Estimates, from a fitted model

For each compound: ML-estimated photoemission threshold [eV]; ML-estimated formation energy [eV/atom]
Yb<sub>6</sub>Ge<sub>8</sub>Pb<sub>2</sub>O<sub>27</sub>: 6.63 -2.60